Neural-network predictions for possibly hypothetical materials (not simulated directly).

AgTi<sub>4</sub>C<sub>2</sub>O (space group P-6m2, hexagonal) / ML-r2SCAN meta-GGA / reflectivity at 550 nm: 46 %
C<sub>12</sub>H<sub>32</sub>Se<sub>2</sub>Si<sub>4</sub> (space group P-1, triclinic) / ML-r²SCAN+rVV10 / predicted volumetric deformation potential of the energy gap: -1.3 eV
Na2LiCrH6 (space group Fm-3m) / ML-r2SCAN meta-GGA / vibrational contribution to the free energy at 200 K: 125 meV per atom
F-43m BP(110) on P3221 SiO2(01-11) / ML-r²SCAN+rVV10 with HSE06 band edges / conduction band step from SiO<sub>2</sub> to BP: -2.4 eV
GaCo<sub>3</sub>O<sub>6</sub> (space group R-3, rhombohedral) / ML-r2SCAN meta-GGA / arithmetic mean of the phonon frequencies: 434 cm⁻¹
BiF<sub>3</sub> (space group P6<sub>3</sub>/mmc, hexagonal) / ML-r2SCAN meta-GGA / predicted volumetric deformation potential of the energy gap: -2.8 eV
TlOCl (space group Pmmn, orthorhombic) / ML-r²SCAN + spin-orbit coupling / CB spin-splitting coefficient α: 0.000 eV Å
ZnNiIrHf (space group I-4m2, tetragonal) / ML-r2SCAN meta-GGA / interband contribution to ε<sub>2</sub> at 1.5 eV: 25